Source of all values: a machine-learned model estimating the named method's output, not calculations or measurements. Some random noise has been added.

Next is the nearest-neighbour pair of a single B interstitial and the Au interstitial in Si3N4, where surrogate HSE06 puts the defect-pair binding energy (all species neutral, positive for attraction) at 2.2 eV.
Density functional theory with surrogate r2SCAN puts the relaxed work of separation (cost per unit area of detaching the film, with the impurity on the more favourable face) for a layer of Pt(001) on a substrate of tetragonal zirconia-type ZrO2(001) with an amount of O equivalent to 1.12 ML sandwiched between them (remark: not checked against measurements) at 0.0 J/m².
As for Ta on the Si sublattice and an extra Ag atom between lattice sites on neighbouring sites in silicon, the pair binding energy (neutral charge states, negative if unbound) with surrogate HSE06 comes out at 1.0 eV.
Density functional theory with surrogate HSE06 puts the total binding energy (fully separated minus clustered, neutral charge states throughout) for a vacancy decorated with two Se and two Ga on adjacent substitutional sites in Ge (Fd-3m) at 5.5 eV.
Modelling interstitial H added to the vacancy-centred C4V cluster in Ge (Fd-3m) with surrogate HSE06, one finds that the interstitial binding energy (relative to the existing neutral cluster and a distant neutral interstitial, positive if bound) is 3.3 eV.
Note that the surrogate HSE06 pairwise binding energy for the Ru interstitial and a single P atom replacing O side by side in wurtzite BeO (remark: all defects neutral) is about 5.72 eV.
Based on surrogate r2SCAN, the segregation energy per atom (most stable interface position minus a position inside the semiconductor) for an interface between Nb3Rh and Si(110) containing Mg occupying one Si site (remark: an idealized interface) is estimated at about -3.4 eV.
When Ag(111)/TaN-ended Ta2N(-12-11) (ε-Fe2N structure) with Cl impurities at 1.3e15 cm⁻² between film and substrate (remark: this method has passed no lab check, and failed one on pairs that react) is treated with surrogate r2SCAN+rVV10, the relaxed work of separation (cost per unit area of detaching the film, with the impurity on the more favourable face) is 0.6 J/m2.
Note that the surrogate HSE06 association energy (energy released on pairing, with all species neutral) for one W atom in an interstitial position immediately neighbouring an empty Sb lattice site in GaSb (F-43m) is 2.3 eV.
For the interface segregation energy (lowest-energy interface site minus semiconductor bulk site) of a substitutional P atom in the interfacial region of Zr3Ga2/Si(001) (remark: an idealized interface), surrogate r2SCAN yields -0.6 eV.
The entry for the Pt_i defect adjacent to a single Re atom replacing Ge in Ge (Fd-3m) records the surrogate HSE06 defect-pair binding energy (all species neutral, positive for attraction) as about 1.53 eV.
The table lists the surrogate HSE06 pair binding strength (energy by which the neutral pair lies below its separate neutral constituents) for a complex of one vanadium atom in place of a host La atom and one Mo atom in an interstitial position at nearest-neighbour separation in La2O3 (P-3m1) as about 2.93 eV.
